Approximate values: calculated results with some random noise added.

For Ga on Al's site next to Si on Al's site in wurtzite AlN (P63mc), we find the approximate r2SCAN complex binding energy (positive means attraction) for Ga_{Al}× + Si_{Al}• -> (Ga_{Al}-Si_{Al})• to be about -0.11 eV.
What does approximate HSE06 give for the complex binding energy (positive means attraction) for neutral defects of the Si_{In}–V_{Ga} pair in CuAu-type GaInAs2 (an ordered alloy) (remark: Si_In–v_Ga(0) may not be converged; Si_In–v_Ga can rearrange into a lower defect; v_Ga can rearrange into a lower defect)? about 1.13 eV.
We consider the O_{N}–O_{N} pair in c-BN, for which the approximate HSE06 complex binding energy (positive means attraction) for neutral defects is 2.2 eV.
According to approximate r2SCAN+rVV10 with HSE06 band edges, the conduction band step from WTeS to HfSe2 for 1L-HfSe2/1L-WTeS equals about -0.18 eV.
Checked the approximate r2SCAN (VASP, relaxed) change in n-type Schottky barrier height for Sb for Ge in plane 5 (site 3, with 2 Ge and 2 Si as neighbours) at a contact of amorphous Ti0.50(Si,Ge)0.50 on Si0.5Ge0.5, sample 22 and got about -0.84 eV.
Note on MnF2(100) deposited on BaTe(100): conduction band step from BaTe to MnF2 with approximate r2SCAN+rVV10 with HSE06 band edges is about 0.9 eV.
The approximate HSE06 result for the segregation energy from bulk Si0.75Ge0.25 of Sn in place of Ge or Si at the interface of Si on Si0.75Ge0.25(001) (1.66×10¹⁴ per cm²) (remark: the alloy is an ordered stand-in) is about 0.02 eV.
